Formula	Symmetry	Method	v_m [km s⁻¹]
O₂Ru₂Sc₂Se₅	R3m	ML-r2SCAN meta-GGA	2.59
CaMgAl5Ag3Ir	P21/c	ML-r2SCAN meta-GGA	2.96